Surrogate-model predictions for real and hypothetical materials

Calculations on non-crystalline Te27.6Nb4.9O67.5 with ML-r2SCAN+rVV10 (remark: a learned potential made the glass) yield a formation energy of -1.38 eV/atom.
Calculations on O vacancy in Bi3O4Cl in Cmcm with ML-DD-RSH-CAM (remark: further charges may be stable) yield a transition level above valence band (0/-1) of 3.82 eV.
With ML-HSE06 hybrid DFT, we obtain for Al1 Br1 Cu1 Nb2 O7 in P4/mmm, #123 an estimated band gap of 1.76 eV.
With ML-HSE06+SOC, we obtain for In0.25Ga0.75Sb/Al0.625Ga0.375As0.375Sb0.625 on InAs(110) (remark: this method failed a lab check) a hole barrier from the first layer into the second of 0.53 eV.
With ML-r2SCAN+rVV10, we obtain for F-43m GaP(110) on P4/nmm BaHfN2(001), fit 2 (remark: this method failed a lab check) a work of separation of 0.48 J/m².
Calculations on B4 Co1 Fe3 O10 in C2/c, #15 with ML-r2SCAN+U (remark: without LO-TO splitting) yield a highest zone-center phonon of 1360 cm-1.
With ML-HSE06 hybrid DFT, we obtain for Cr2 F8 Ga1 in C2/m, #12 an estimated band gap of 0.05 eV.
Calculations on Au8 Hf3 Nb1 Ru4 in R3, #146 with ML-r2SCAN meta-GGA yield a formation energy of -0.33 eV/atom.